Estimated by a model fitted to DFT

{"formula": "cubic dysprosium dihydride (110) on brownmillerite-type dicalcium aluminate (010)", "xc": "ML-estimated r²SCAN+rVV10", "remark": "this method failed a lab check: work of separation", "work of separation [J/m2]": 1.73}
{"formula": "cubic lithium telluride (110) on half-Heusler ThNiSn(110)", "xc": "ML-estimated r²SCAN+rVV10", "work of separation [J/m2]": 1.12}